Values estimated by a neural network for real and hypothetical materials (not simulated directly)

compound  space group  functional  permittivity at 633 nm (ε1)
CaRh5  P6/mmm  ML-DFT-r2SCAN  -19
hexagonal Ti5Hf  P-62m  ML-DFT-r2SCAN  0
trigonal Ti9Se2O4  P-3c1  ML-DFT-r2SCAN  2
tetragonal LuCu4Al8  I4/mmm  ML-DFT-r2SCAN  -6
filled skutterudite LaCo4P12  -  ML-DFT-r2SCAN  19
orthorhombic Hf9Ta3Bi2Sb2  Immm  ML-DFT-r2SCAN  4
orthorhombic BaSrCa2  Cmcm  ML-DFT-r2SCAN  -7
Sr2YbSi3O9  C2/c  ML-DFT-r2SCAN  3
monoclinic ScPd4Ag  C2/m  ML-DFT-r2SCAN  0
tetragonal Sn4Sb3P  P4/mmm  ML-DFT-r2SCAN  -33
monoclinic RhZn2Ga2  C2/m  ML-DFT-r2SCAN  1
HfPd6In  P4/mmm  ML-DFT-r2SCAN  10
PuCo  Pnma  ML-DFT-r2SCAN  0
TaWSeS3  Pm  ML-r2SCAN+rVV10  10
Ti8Nb3As4PN4  P2  ML-DFT-r2SCAN  0
Li6La3Cu4Ni8Sn3  F-43m  ML-DFT-r2SCAN  -3
tetragonal Ca2Pt5Ga2  P4/mmm  ML-DFT-r2SCAN  -5
Ru2AlGa  Cmcm  ML-DFT-r2SCAN  1
monoclinic HfZr3Ga8Ir3Pt  C2  ML-DFT-r2SCAN  5
hexagonal Ti3Bi2Zn3  P-62m  ML-DFT-r2SCAN  4
hexagonal HfNbNGe  P-6m2  ML-DFT-r2SCAN  0
tetragonal Ho4Cu6Ge6Rh9  P4/mmm  ML-DFT-r2SCAN  -2
rhombohedral LiY6Mg22  R3  ML-DFT-r2SCAN  -12
monoclinic FeCoNiGa  C2/m  ML-DFT-r2SCAN  -2